Learned estimates of DFT results for known or invented materials (not simulated directly).

Calculations on CaBiF5 (Immm) with ML-DFT-r2SCAN yield a hole mass of 1.27 m_e. With ML-DFT-r2SCAN, we obtain for Nb₃Se₈Br₄ (C2/m, no. 12) an electronic permittivity by r2SCAN of 6.54. With ML-DFT-r2SCAN, we obtain for a (111̄)-oriented surface of Hf₃Pb₂C₂ (C2/m, no. 12) a surface energy of 1.06 J/m². With ML-DFT-r2SCAN, we obtain for Sc₂MoSi₆ (P6/mmm, no. 191) an energy of formation of -0.39 eV per atom. With ML-HSE06 + SOC, we obtain for In₀.₃₇₅Al₀.₃₇₅Ga₀.₂₅As/Al₀.₂₅Ga₀.₇₅As₀.₆₂₅P₀.₃₇₅ on GaAs(001) (remark: this method failed a lab check) an electron barrier from the first layer into the second of 0.27 eV. With ML-r²SCAN with HSE06 band edges, we obtain for Mo_Ta in BaTaF₇ (Pa3̄, no. 205) (remark: further charges may be stable) a transition level above valence band (0/-1) of 5.47 eV. Calculations on BiMgBS4 (P4/nnc) with ML-DFT-r2SCAN yield an energy of formation of -0.68 eV per atom. Calculations on ordered SnSe₀.₅S₀.₅ (Cm, no. 8) with ML-r²SCAN and r²SCAN+rVV10 yield a static permittivity of 29.8. Calculations on tetragonal zirconia-structured ZrO₂(001) covered by Be(0001) with ML-r²SCAN+rVV10 with HSE06 band edges yield an electron barrier of 1.12 eV. With ML-r²SCAN+rVV10, we obtain for Sr₂RhSi (R3m, no. 160) an estimated band gap of 0.00 eV. With ML-r²SCAN with HSE06 band edges, we obtain for F_O in lanthanum copper oxyselenide (P4/nmm, no. 129) (remark: further charges may be stable) a transition level above valence band (+1/0) of 2.62 eV. Calculations on Al_O in Ba₄Sr₂Al₃O₉F₃ (P4/nmm, no. 129) (in the growth limit that most favours this defect) with ML-r²SCAN with HSE06 band edges (remark: further charges may be stable) yield a formation energy with Fermi level in mid gap of 4.05 eV. With ML-r²SCAN+rVV10, we obtain for a-Ti₉₂H₈ (2.433 g/cm3) (remark: a learned potential made the glass) a Young's modulus of 106 GPa. With ML-r²SCAN+rVV10, we obtain for TaVO₅ (Pnma, no. 62) an energy of formation of -2.86 eV per atom. Calculations on ZnCr(CO₃)₂ (R3̄, no. 148) (evaluated at temperature T = 300 K) with ML-r²SCAN+U yield an isotopically pure lattice thermal conductivity of 7.7 W/(m K). Calculations on a-Se₄₈Si₂₉P₂₃ with ML-DFT-r2SCAN (remark: a learned potential made the glass) yield a static dielectric constant of 7.15. Calculations on Ga in Co at 450 K with ML-DFT-r2SCAN yield a free energy of segregation to grain boundaries of -0.20 eV. With ML-DFT-r2SCAN, we obtain for a (101̄1)-oriented surface of BiGeTe₃ (R3̄, no. 148) a surface energy of 0.22 J/m². Calculations on a-Zr₇₀C₁₅H₉N₆ (1.770 g/cm3) with ML-r²SCAN+rVV10 (remark: a learned potential made the glass) yield a formation energy of -0.39 eV/atom. Calculations on Mg_As in SrGa₂As₂ (P2/m, no. 10) with ML-r²SCAN with HSE06 band edges (remark: further charges may be stable) yield a transition level above valence band (+1/0) of 0.07 eV. Calculations on Ca₁₂Y₁₈AgGe₁₈ (R3̄m, no. 166) with ML-DFT-r2SCAN yield an estimated band gap of 0.00 eV. Calculations on zirconium vacancy hopping in LaZr₅ (P6̄m2, no. 187) (path: the easiest) with ML-r²SCAN on a learned potential's paths yield a migration barrier of 0.64 eV. Calculations on the (100) surface of Zr(PO4)F (C2/c) (from the bulk band edges) with ML-DFT-HSE06 yield an ionization potential of 10.23 eV. With ML-r²SCAN+rVV10, we obtain for MgNi8Zn11Ge4 (P1) a bulk modulus of 133 GPa. Calculations on an orthorhombic Ca₂SiO₄(100)/zinc-blende ZnTe(110) heterostructure with ML-r²SCAN+rVV10 with HSE06 band edges yield a valence offset (film less substrate) of -1.93 eV. Calculations on a (001)-oriented surface of In₂O₂ICl₂ (P1̄, no. 2) with ML-r²SCAN+rVV10 yield a surface energy of 0.14 J/m². With ML-r²SCAN+rVV10, we obtain for a-Te₄₀Se₃₃Ge₂₂S₅ (remark: a learned potential made the glass) a Young's modulus of 17.0 GPa. With ML-DFT-HSE06, we obtain for Li₂CaMgAl₂N₄ (P2₁, no. 4) an estimated band gap of 4.42 eV. Calculations on AlN(0001) contacted by CaSi₂ with ML-r²SCAN with HSE06 band edges (remark: this method failed a lab check) yield an electron barrier of 2.01 eV. With ML-DFT-r2SCAN, we obtain for a (111)-oriented surface of Fr₂RbLuF₆ (Fm3̄m, no. 225) a surface energy of 0.32 J/m². Calculations on N-terminated Ta₂N(1̄21̄1) covered by Ir(001) with ML-r²SCAN+rVV10 (remark: this method failed a lab check) yield a work of separation of 4.91 J/m². Calculations on a dilute Ti solute in Sb (R-3m) with ML-r²SCAN+rVV10 yield a heat of solution from its element of 0.70 eV.